Values estimated by a neural network for known or invented materials (not simulated directly):

orthorhombic La6NiZn5 (Immm, no. 71) was studied in ML-r2SCAN, where its resistivity times mean free path along best axis equals 16.1 ×10⁻¹⁶ Ω m². Mg4PdCu3 (P4/mmm) was studied in ML-r2SCAN, where its resistivity times mean free path along best axis equals 8.9 ×10⁻¹⁶ Ω m². Within ML-r2SCAN, hexagonal Ta2Cr3Cu (P63/mmc, no. 194) is found to have a resistivity times mean free path along best axis of 11.5 ×10⁻¹⁶ Ω m². monoclinic Rh2InGe (P21/m, no. 11) was studied in ML-r2SCAN, where its resistivity times mean free path along best axis equals 9.5 ×10⁻¹⁶ Ω m². orthorhombic Mo10Ni3B3 (Fmm2, no. 42) was studied in ML-r2SCAN, where its resistivity times mean free path along best axis equals 12.3 ×10⁻¹⁶ Ω m². Within ML-r2SCAN, hexagonal Hf4TiBiPt18 (P-6m2, no. 187) is found to have a resistivity times mean free path along best axis of 36.7 ×10⁻¹⁶ Ω m². Nb6Ga4Si12Ge2Mo3 (I4/mmm) was studied in ML-r2SCAN, where its resistivity times mean free path along best axis equals 24.9 ×10⁻¹⁶ Ω m². Li7Co4InGe12 (P4/m) was studied in ML-r2SCAN, where its resistivity times mean free path along best axis equals 18.8 ×10⁻¹⁶ Ω m². Within ML-r2SCAN, trigonal Sc7Au2 (P-31m, no. 162) is found to have a resistivity times mean free path along best axis of 30.8 ×10⁻¹⁶ Ω m². Within ML-r2SCAN+rVV10, CaLa4In6Se8 (C2/m) is found to have a resistivity times mean free path along best axis of 42.1 ×10⁻¹⁶ Ω m². Within ML-r2SCAN, tetragonal MgZr3Pt2 (P4mm, no. 99) is found to have a resistivity times mean free path along best axis of 15.7 ×10⁻¹⁶ Ω m². Within ML-r2SCAN+rVV10, rhombohedral Y12Te6As4SeS (R3m, no. 160) is found to have a resistivity times mean free path along best axis of 25.9 ×10⁻¹⁶ Ω m². Within ML-r2SCAN, tetragonal Zr3Mn2B (P4/mmm, no. 123) is found to have a resistivity times mean free path along best axis of 14.9 ×10⁻¹⁶ Ω m². orthorhombic Ti5Nb2Ru8W5 (Pmn21, no. 31) was studied in ML-r2SCAN, where its resistivity times mean free path along best axis equals 12.6 ×10⁻¹⁶ Ω m². Co4Mg5In (C2/m) was studied in ML-r2SCAN, where its resistivity times mean free path along best axis equals 18.7 ×10⁻¹⁶ Ω m². Within ML-r2SCAN, trigonal ZrNb3O2 (P-3m1, no. 164) is found to have a resistivity times mean free path along best axis of 14.1 ×10⁻¹⁶ Ω m². Within ML-r2SCAN, orthorhombic Mg2Zn2Ni (Ibam, no. 72) is found to have a resistivity times mean free path along best axis of 12.1 ×10⁻¹⁶ Ω m². monoclinic Ca5Cd2SiPd (C2/c, no. 15) was studied in ML-r2SCAN, where its resistivity times mean free path along best axis equals 24.0 ×10⁻¹⁶ Ω m². Sc2Ru (Pnma) was studied in ML-r2SCAN, where its resistivity times mean free path along best axis equals 23.3 ×10⁻¹⁶ Ω m². La6CuSb3RhAu17 (P4/mmm) was studied in ML-r2SCAN, where its resistivity times mean free path along best axis equals 17.8 ×10⁻¹⁶ Ω m². Within ML-r2SCAN, triclinic YGa2Fe15Ni18 (P1, no. 1) is found to have a resistivity times mean free path along best axis of 12.8 ×10⁻¹⁶ Ω m². rhombohedral CaLa3Pt8 (R3m, no. 160) was studied in ML-r2SCAN, where its resistivity times mean free path along best axis equals 18.1 ×10⁻¹⁶ Ω m². rhombohedral La8Si3PTe4 (R-3m, no. 166) was studied in ML-r2SCAN, where its resistivity times mean free path along best axis equals 46.9 ×10⁻¹⁶ Ω m². tetragonal NaY2F4 (I41/amd, no. 141) was studied in ML-r2SCAN, where its resistivity times mean free path along best axis equals 23.7 ×10⁻¹⁶ Ω m².